Output of a DFT surrogate for possibly hypothetical materials (not first-principles results):

Compound, Symmetry, Method, Result
ZnSiO3, C2/c, ML-DFT (r2SCAN), electronic dielectric constant 3.0
triclinic Li2Mg5Cd10Si2Te20, P-1, ML-DFT (r2SCAN), high-frequency dielectric constant ε_∞ (r2SCAN) 6.5
triclinic Na2Li(SeO4)2·2H2O, P-1, ML-hybrid DFT (HSE06), electronic dielectric constant 2.4
orthorhombic CaMg2Sn3Se3O3, Pnma, ML-r²SCAN and r²SCAN+rVV10, electronic dielectric constant 7.6
monoclinic Ga2S2Se, Cc, ML-hybrid DFT (HSE06), electronic dielectric constant 5.7
rhombohedral Cu3FeGaO6 (copper iron gallium oxide), R3m, ML-hybrid DFT (HSE06), electronic dielectric constant 4.8
triclinic Cs2Mo2O7 (cesium molybdenum oxide), P-1, ML-DFT (r2SCAN), electronic dielectric constant 2.9
monoclinic ScNbO4 (scandium niobium oxide), P2/c, ML-hybrid DFT (HSE06), electronic dielectric constant 4.6
monoclinic LaHf3Ag2BiO10, C2/m, ML-DFT (r2SCAN), high-frequency dielectric constant ε_∞ (r2SCAN) 5.0
Li5Nb5WO18, P3, ML-r²SCANh, electronic dielectric constant 4.6
triclinic RuP4 (ruthenium phosphide), P-1, ML-DFT (r2SCAN), electronic dielectric constant 16
orthorhombic Sm3VO7 (samarium vanadium oxide), C222_1, ML-DFT (r2SCAN), high-frequency dielectric constant ε_∞ (r2SCAN) 5.3
orthorhombic AgVO2(SO3), Pbcm, ML-hybrid DFT (HSE06), electronic dielectric constant 3.9
Bi4As4O11S, P-1, ML-DFT (r2SCAN), electronic dielectric constant 5.4
monoclinic AlZnInS4 (aluminum zinc indium sulfide), Pc, ML-DFT (r2SCAN), electronic dielectric constant 5.0
tetragonal ordered MgSe0.75S0.25, I-42m, ML-DFT (r2SCAN), high-frequency dielectric constant ε_∞ (r2SCAN) 4.1